Neural-network predictions for possibly hypothetical materials:

With ML-r2SCAN+rVV10, we obtain for P4/mmm MnGa(101) on Fm-3m TiC(100) a work function difference (MnGa minus TiC) of -0.02 eV.
Calculations on the MgAg(100)/Cu$_{3}$Au(111) interface with ML-r2SCAN+rVV10 yield a work function difference (MgAg minus Cu$_{3}$Au) of -0.99 eV.